Estimated by a model fitted to DFT

Crystal & Theory & Remark & W_sep [J/m2] \\
\hline
yttrium hexaboride (111) (calcium hexaboride type)/silver(001) interface & ML-estimated r²SCAN+rVV10 & this method has passed no lab check, and failed one on pairs that react & 1.5 \\
copper dialuminide (211) on lithium nitride (11-20) & ML-estimated r²SCAN+rVV10 & this method failed a lab check: work of separation & 2.1 \\
NiMnSb(111) on YZn(100) & ML-estimated r²SCAN+rVV10 & - & 3 \\
Pm(0001) on titanium dioxide (101) [I41/amd] & ML-estimated r²SCAN+rVV10 & this method failed a lab check: work of separation & 2.3 \\
Pnma SrTa2O6(001) on Pnma YAlO3(001) & ML-estimated r²SCAN+rVV10 & - & 1.7 \\
platinum digermanide (010) on lanthanum fluoride selenide (10-12) & ML-estimated r²SCAN+rVV10 & this method failed a lab check: work of separation & 0.9 \\
MgAu(100) on cubic gallium nitride (110) & ML-estimated r²SCAN+rVV10 & this method failed a lab check: work of separation & 1.7 \\
Sc4C3(110) on K3OI(110) & ML-estimated r²SCAN+rVV10 & - & 1.2 \\
hafnium disilicide (010) on platinum tetrafluoride (010) & ML-estimated r²SCAN+rVV10 & this method failed a lab check: work of separation & 5.3 \\
molybdenum digermanide (100) on Y4C5(010) & ML-estimated r²SCAN+rVV10 & - & 2.2 \\
fcc cobalt(100) on triiron silicide (100) & ML-estimated r²SCAN+rVV10 & - & 5 \\
Pm-3m LaB6(111) on Pm-3m YbIn(111) & ML-estimated r²SCAN+rVV10 & - & 1.6 \\
R-3 Mo3Te4(10-11) on R-3m CuInO2(01-12) & ML-estimated r²SCAN+rVV10 & this method failed a lab check: work of separation & 0.5 \\
TaIr3(100) on molybdenum phosphide (10-10) & ML-estimated r²SCAN+rVV10 & - & 4.6 \\
copper germanium telluride (010) on Ta6S(10-1) & ML-estimated r²SCAN+rVV10 & - & 2.1 \\
Cr5B3(001) on zirconium carbide (100) & ML-estimated r²SCAN+rVV10 & - & 4.5 \\
magnesium oxide (110) (rock salt type)/rhodium(001) interface & ML-estimated r²SCAN+rVV10 & this method failed a lab check: a work of adhesion's change between two substrates & 2.1 \\
calcium chloride (100) on barium zirconate (100) & ML-estimated r²SCAN+rVV10 & - & 0.9 \\
Pnma YAlO3(100) on R-3m Sr3P2O8(01-12) & ML-estimated r²SCAN+rVV10 & - & 1.8 \\
tetragonal yttrium disilicide (001) on zinc indium selenide (100) & ML-estimated r²SCAN+rVV10 & this method failed a lab check: work of separation & 0.7 \\
barium hexafluoronickelate(IV) (10-10) on lithium chloride (100) & ML-estimated r²SCAN+rVV10 & - & 0.3 \\
beryllium(10-11) on titanium nitride (100) & ML-estimated r²SCAN+rVV10 & - & 1.9 \\
iridium(110) on SiGe(110) & ML-estimated r²SCAN+rVV10 & this method failed a lab check: work of separation & 4.9 \\
Zr3Te(100) on TiRu(100) & ML-estimated r²SCAN+rVV10 & - & 4.1 \\
P63/mmc NiSb(10-11) on Pnnm FeP2(101) & ML-estimated r²SCAN+rVV10 & this method failed a lab check: work of separation & 2.8 \\
potassium(110) on cubic zirconia(110) & ML-estimated r²SCAN+rVV10 & this method failed a lab check: work of separation & 0.5 \\
CoPt(001) on magnesium fluoride (101) & ML-estimated r²SCAN+rVV10 & this method failed a lab check: work of separation & 0.7 \\
dititanium nitride (110) on magnesium iodide (0001) & ML-estimated r²SCAN+rVV10 & this method failed a lab check: work of separation & 0.5 \\
molybdenum trioxide (100) on copper germanium selenide (010) & ML-estimated r²SCAN+rVV10 & - & 0.3 \\
CuAl(11-2) on silicon carbide (110) [F-43m] & ML-estimated r²SCAN+rVV10 & this method failed a lab check: work of separation & 2.8 \\
Nb3B4(001) on strontium fluoride (110) & ML-estimated r²SCAN+rVV10 & this method failed a lab check: work of separation & 0.7 \\
Sr3P2O8(01-12) on Y3GaO6(110) & ML-estimated r²SCAN+rVV10 & - & 1.6 \\